Estimates for ideal, clean interfaces

Calculations on Pm-3m ThRh3(100) on Fm-3m Co2FeGa(111) with ML-estimated r2SCAN+rVV10 yield a work of separation W_sep of 5.2 J/m^2.
Calculations on Si(111) [Fd-3m] with a Sr2NI(11-20) [R-3m] overlayer with ML-estimated r2SCAN+rVV10 yield a work of separation W_sep of 1.6 J/m^2.
Calculations on Ca3BiN(110) [Pm-3m] with a WN(0001) [P-6m2] overlayer with ML-estimated r2SCAN+rVV10 (remark: this method failed a lab check: work of separation) yield a work of separation W_sep of 2.5 J/m^2.
Calculations on PdS2(001) [Pbca] with a Bi2MoO6(100) [Pca21] overlayer with ML-estimated r2SCAN+rVV10 yield a work of separation W_sep of 0.5 J/m^2.
With ML-estimated r2SCAN+rVV10, we obtain for Pm-3m VIr3(110) on Pnma CaTiO3(001) (remark: this method failed a lab check: work of separation) a work of separation W_sep of 2.6 J/m^2.
Calculations on Na3OCl(100) [Pm-3m] with a VP(10-10) [P63/mmc] overlayer with ML-estimated r2SCAN+rVV10 (remark: this method failed a lab check: work of separation) yield a work of separation W_sep of 1.1 J/m^2.
With ML-estimated r2SCAN+rVV10, we obtain for ZnTe(110) [F-43m] with a HfN(100) [Fm-3m] overlayer (remark: this method failed a lab check: work of separation) a work of separation W_sep of 1.1 J/m^2.
With ML-estimated r2SCAN+rVV10, we obtain for NdSe2(100) [P21/c] with a SiC(110) [F-43m] overlayer a work of separation W_sep of 1.3 J/m^2.
Calculations on InTe(100) [Fm-3m] with a TbMg(100) [Pm-3m] overlayer with ML-estimated r2SCAN+rVV10 yield a work of separation W_sep of 2.3 J/m^2.
With ML-estimated r2SCAN+rVV10, we obtain for ZnGa2O4(100) [Fd-3m] with a TiIr3(100) [Pm-3m] overlayer (remark: this method failed a lab check: work of separation) a work of separation W_sep of 2.8 J/m^2.
Calculations on Au(110) [Fm-3m] with a ScPd3(110) [Pm-3m] overlayer with ML-estimated r2SCAN+rVV10 yield a work of separation W_sep of 3.8 J/m^2.
With ML-estimated r2SCAN+rVV10, we obtain for P21/c TlAsS2(001) on Fm-3m CrN(100) a work of separation W_sep of 0.8 J/m^2.